{"formula": "CsKBa₅Sb₈O₂₆", "sg": "P4/mmm, no. 123", "xc": "ML-DFT-r2SCAN", "Young's modulus of elasticity [GPa]": 180}
{"formula": "RbLiTiF₆", "sg": "P2₁/c, no. 14", "xc": "ML-DFT-r2SCAN", "Young's modulus of elasticity [GPa]": 37}